According to ML-r²SCAN, quasi-harmonic to first order, hexagonal HfMg₄N₅ [P6₃/mmc] has an average linear CTE at room temperature (r2SCAN) of 9.1 ppm/K.